TlPt on amorphous ZrO2 | ML-r2SCAN (remark: a learned potential made the glass) | unrelaxed work of adhesion 0.4 J/m²
I-42m Zr3GeO8(001) on P63/mmc BaAgSb(11-20) | ML-r²SCAN+rVV10 with HSE06 band edges | valence band step from BaAgSb to Zr₃GeO₈ -4.5 eV
Si₀.₆₈Al₀.₃₂OxNy glass (N/(N+O) = 0.2) | ML-r2SCAN (remark: a learned potential made the glass) | dielectric constant κ (static) 6.0
monoclinic F₃NiSi₄ (P2₁/m, no. 11), single Ni ↔ F site swap, charge: 0 | ML-r2SCAN | defect formation energy E_form of a closely spaced antisite pair 1.7 eV
trigonal IrNiRh₃(10-18) (P-3m1, no. 164) | ML-r2SCAN | vacuum work function 5.1 eV
YThGe2 (Amm2) | ML-r2SCAN | K0 89 GPa
orthorhombic F₄GaH₂O₂Tl (Imma, no. 74) | ML-GW (G₀W₀@r²SCAN) | estimated Eg 5.2 eV
orthorhombic BCoMn (Pmma, no. 51) | ML-r²SCAN, quasi-harmonic to first order | r2SCAN-calculated average linear thermal expansivity at room temperature 9 ×10⁻⁶ K⁻¹
CaEu2NbO6 (P21/c) | ML-r2SCAN | estimated Eg 0.0 eV
amorphous Si84La16 oxide | ML-HSE06 (remark: a learned potential made the glass) | estimated Eg (with band tails) 5.9 eV
triclinic Br₁₂HfMg₃Pb (P-1, no. 2) | ML-r²SCAN+U+rVV10 | hole effective mass mh* 2.8 m₀
R-3m SrSn2As2(0001) on Pnma LaGaO3(110) | ML-r²SCAN+rVV10 with HSE06 band edges (remark: this method failed a lab check) | Schottky barrier height for electrons 1.6 eV